Predictions of a model fitted to DFT for possibly hypothetical materials:

Calculations on two-layer Nb3TeCl7 with ML-r²SCAN+rVV10 (remark: this method failed a lab check) yield a work of separation W_sep of 0.235 J m-2.
With ML-r²SCAN+rVV10, we obtain for two-layer NaLuO2 (remark: this method failed a lab check) a work of separation W_sep of 0.428 J m-2.
Calculations on two-layer NiSeO3 with ML-r²SCAN+rVV10 (remark: this method failed a lab check) yield a work of separation W_sep of 0.344 J m-2.
With ML-r²SCAN+rVV10, we obtain for two-layer VPS4 (remark: this method failed a lab check) a work of separation W_sep of 0.246 J m-2.